These calculated values have been blurred a little, so none is exact

compound & space group & case & theory & remark & result \\
\hline
ZrO2 & P21/c & interstitial Ta diffusion, monoclinic, charge +2, unpaired electrons: 1 & approximate r2SCAN & - & activation energy for migration (along [1 0 1]) 2.82 eV \\
4H-SiC & - & defect pair of a native C interstitial and substitutional vanadium on the Si site & approximate HSE & at or just beyond a band edge in HSE06 & trap level E$_t$ − E$_v$ (-/2-) 3.14 eV \\
α-Al2O3 & - & Ru atom at an interstitial site, q = +1, unpaired electrons: 1 & approximate r2SCAN & - & hopping barrier for long-range diffusion (within the (0 0 1) plane) 2.15 eV \\
monoclinic HfO2 & P21/c & Sc_Hf-Ti_Hf pair & approximate HSE06 & - & association energy for Sc_Hf(-1) + Ti_Hf(-1) → Sc_Hf–Ti_Hf(-2) -0.57 eV \\
silicon & - & Bi substituting for Si as a nearest neighbour of a single Au atom replacing Si & approximate HSE06 & - & transition level above valence band (0/-1) 0.65 eV \\
α-GaN & - & C_Ga-F_i pair & approximate HSE06 & C_Ga–F_i can rearrange into a lower defect; F_i can rearrange into a lower defect & binding energy of the neutral pair 3.57 eV \\
beta-Ga2O3 & - & N substituting for O paired with Zr replacing a Ga atom & approximate HSE06 & - & defect-pair binding energy for N_O(-1) + Zr_Ga(+1) → N_O–Zr_Ga(0) 0.65 eV \\